Rough figures, taken from calculations and perturbed at random

Compound, Symmetry, Case, Theory, Remark, Result
corundum (alumina), -, fluorine–vacancy defect pair (F_O–v_Al), approximate HSE06, v_Al can rearrange into a lower defect, pairing energy for F_O^+ + v_Al^- → (F_O-v_Al)^0 (> 0 is attractive) 1.59 eV
monoclinic hafnium oxide, -, sulfur–scandium defect pair (S_O–Sc_Hf), approximate HSE06, a level of S_O–Sc_Hf may be missing, pairing energy for S_O^0 + Sc_Hf^- → (S_O-Sc_Hf)^- (> 0 is attractive) 0.65 eV
monoclinic HZO, "Pc, monoclinic", "fluorine–silicon defect pair (F_O–Si_Hf), an ordered alloy", approximate HSE06, some electrons of F_O–Si_Hf(-2) may be the host's own, trap level Et − Ev (-/2-) 4.93 eV
4H-silicon carbide, -, phosphorus–titanium defect pair (P_Si–Ti_Si), approximate HSE06, -, pairing energy for P_Si^+ + Ti_Si^- → (P_Si-Ti_Si)^0 (> 0 is attractive) 0.34 eV